Approximate values from a learned model for real and hypothetical materials (not first-principles results).

formula, method, remark, E_form [eV atom⁻¹]
amorphous Si79Ta16Y5 oxynitride with 25% N, ML-DFT (r2SCAN), a learned potential made the glass, -2.39